{"formula": "I41/a NbO2(101) on F-43m InSb(110)", "xc": "ML-r2SCAN+rVV10", "remark": "this method failed a lab check", "separation work [J m⁻²]": 0.67}
{"formula": "orthorhombic Sr2Ge(100)/cubic CdSe(110) interface", "xc": "ML-r2SCAN+rVV10", "remark": "this method failed a lab check", "separation work [J m⁻²]": 1.27}
{"formula": "tetragonal MnPd(101)/tetragonal CuAl2(101) interface", "xc": "ML-r2SCAN+rVV10", "remark": "this method failed a lab check", "separation work [J m⁻²]": 3.06}
{"formula": "orthorhombic SiSe2(110)/orthorhombic CaAg(001) interface", "xc": "ML-r2SCAN+rVV10", "remark": "this method failed a lab check", "separation work [J m⁻²]": 0.76}
{"formula": "tetragonal TiAl(110)/cubic GaN(100) interface", "xc": "ML-r2SCAN+rVV10", "remark": "this method failed a lab check", "separation work [J m⁻²]": 4.70}
{"formula": "cubic PbF2(110)/orthorhombic Ag2BaSnSe4(100) interface, coincidence cell 2", "xc": "ML-r2SCAN+rVV10", "remark": "this method failed a lab check", "separation work [J m⁻²]": 0.37}
{"formula": "P-3m1 Ti2O(01-11) on I41/amd YSi2(001)", "xc": "ML-r2SCAN+rVV10", "remark": "this method failed a lab check", "separation work [J m⁻²]": 2.81}
{"formula": "β-DyH2(111)/hexagonal BN(0001) interface", "xc": "ML-r2SCAN+rVV10", "remark": "this method failed a lab check", "separation work [J m⁻²]": 0.34}
{"formula": "bixbyite-type Pr2O3(110)/cubic SiGe(110) interface", "xc": "ML-r2SCAN+rVV10", "remark": "this method failed a lab check", "separation work [J m⁻²]": 1.98}
{"formula": "Pm-3m LaMg(110) on P42/nmc ZrO2(001)", "xc": "ML-r2SCAN+rVV10", "remark": "this method failed a lab check", "separation work [J m⁻²]": 1.89}
{"formula": "cubic ZrRh3(111)/cubic SrPd2(111) interface", "xc": "ML-r2SCAN+rVV10", "remark": "this method failed a lab check", "separation work [J m⁻²]": 2.74}
{"formula": "tetragonal Ta2B(001)/cubic YP(100) interface", "xc": "ML-r2SCAN+rVV10", "remark": "this method failed a lab check", "separation work [J m⁻²]": 2.80}